Neural-network predictions for real and hypothetical materials (not simulated directly)

VSiF<sub>7</sub> (space group No. 12) was studied in ML-r2SCAN+U+rVV10, where its electron effective mass m* equals 27.5 m0.

USc<sub>2</sub>Rb<sub>3</sub>S<sub>6</sub> (space group No. 12) was studied in ML-r2SCAN, where its electron effective mass m* equals 0.65 m0.

Pt<sub>3</sub>Ca<sub>2</sub>Br<sub>6</sub>Cl<sub>10</sub> (space group No. 2) was studied in ML-r2SCAN+rVV10, where its electron effective mass m* equals 1.88 m0.

NaNi(SO4)F·2H2O (space group P21/m) was studied in ML-r2SCAN+U, where its electron effective mass m* equals 29 m0.